Sb(0001)/Al-terminated Ti2AlN(0001) by ML-r2SCAN+rVV10 (remark: this method failed a lab check) => work of separation 0.83 J/m²
Ni(001)/LiCl(110) by ML-r2SCAN+rVV10 (remark: this method failed a lab check) => work of separation 0.80 J/m²
Pb(001) on MoB(110) (α-MoB structure) by ML-r2SCAN+rVV10 (remark: this method failed a lab check) => work of separation 1.54 J/m²
Ni(111)/HfGeO4(112) by ML-r2SCAN+rVV10 (remark: this method failed a lab check) => work of separation 1.90 J/m²
Al3Sc(111)/LaInO3(001) by ML-r2SCAN+rVV10 (remark: this method failed a lab check) => work of separation 2.03 J/m²
Co(0001)/VSi-terminated V3Si(001) by ML-r2SCAN+rVV10 (remark: this method failed a lab check) => work of separation 4.42 J/m²
Pt3Sn(111)/LiYF4(112) by ML-r2SCAN+rVV10 (remark: this method failed a lab check) => work of separation 0.46 J/m²
Sc(0001)/YAlO3(100) by ML-r2SCAN+rVV10 (remark: this method failed a lab check) => work of separation 2.18 J/m²
Ce(001) on NbC(001) (rock salt structure) by ML-r2SCAN+rVV10 (remark: this method failed a lab check) => work of separation 2.58 J/m²
La(001)/TiB(210) by ML-r2SCAN+rVV10 (remark: this method failed a lab check) => work of separation 2.62 J/m²
Cu(001) on SrF2(110) (fluorite structure) by ML-r2SCAN+rVV10 (remark: this method failed a lab check) => work of separation 0.49 J/m²
Al3Sc(111)/Mo2C(101) by ML-r2SCAN+rVV10 (remark: this method failed a lab check) => work of separation 3.44 J/m²
Au(001)/Ti-terminated Ti3SiC2(0001) by ML-r2SCAN+rVV10 (remark: this method failed a lab check) => work of separation 4.45 J/m²
Mg(0001)/TaSi2(10−11) by ML-r2SCAN+rVV10 (remark: this method failed a lab check) => work of separation 2.01 J/m²
Tl(0001)/VN(001) by ML-r2SCAN+rVV10 (remark: this method failed a lab check) => work of separation 0.89 J/m²
Ir(111)/Ti2N(101) by ML-r2SCAN+rVV10 (remark: this method failed a lab check) => work of separation 4.34 J/m²
NiAl(110)/MgF2(110) by ML-r2SCAN+rVV10 (remark: this method failed a lab check) => work of separation 0.52 J/m²
NiAl(110)/C-terminated W2C(110) by ML-r2SCAN+rVV10 (remark: this method failed a lab check) => work of separation 2.81 J/m²
AgMg(110) on Ni2Si(210) (Co2Si structure) by ML-r2SCAN+rVV10 (remark: this method failed a lab check) => work of separation 2.58 J/m²
Cd(0001) on KCl(001) (rock salt structure) by ML-r2SCAN+rVV10 (remark: this method failed a lab check) => work of separation 0.27 J/m²
Ni(111)/HfC(110) by ML-r2SCAN+rVV10 (remark: this method failed a lab check) => work of separation 4.59 J/m²
Ni(111) on TaSi2(10−11) (C40 structure) by ML-r2SCAN+rVV10 (remark: this method failed a lab check) => work of separation 4.19 J/m²
Cu(111) on Al2SiO5(001) (andalusite structure) by ML-r2SCAN+rVV10 (remark: this method failed a lab check) => work of separation 0.83 J/m²
Zn(0001)/Cu2O(111) by ML-r2SCAN+rVV10 (remark: this method failed a lab check) => work of separation 1.28 J/m²
V(110)/Pt2Si(101) by ML-r2SCAN+rVV10 (remark: this method failed a lab check) => work of separation 4.20 J/m²
Pd(111)/TaN-terminated ε-TaN-structured TaN(11−21) by ML-r2SCAN+rVV10 (remark: this method failed a lab check) => work of separation 3.58 J/m²
Pb(001)/MgTiO3(10−14) by ML-r2SCAN+rVV10 (remark: this method failed a lab check) => work of separation 0.40 J/m²
CuPd(110)/Al2SiO5(101) by ML-r2SCAN+rVV10 (remark: this method failed a lab check) => work of separation 0.85 J/m²
Au(111)/WO3(010) by ML-r2SCAN+rVV10 (remark: this method failed a lab check) => work of separation 0.40 J/m²
La(001)/β-gallia-structured Ga2O3(010) by ML-r2SCAN+rVV10 (remark: this method failed a lab check) => work of separation 3.17 J/m²
Pd(001)/TiSi(210) by ML-r2SCAN+rVV10 (remark: this method failed a lab check) => work of separation 4.42 J/m²
Ag(111)/Sc-terminated ScB2(0001) by ML-r2SCAN+rVV10 (remark: this method failed a lab check) => work of separation 2.78 J/m²